Neural-network predictions for real and hypothetical materials.

We ran ML-r2SCAN on Ga7Mo (Im-3m) and found that its Debye temp. is 346 K.
When Pt4Rh4Sb3Si6Sn4 (P4mm) is calculated with ML-r2SCAN, the Debye temp. is 327 K.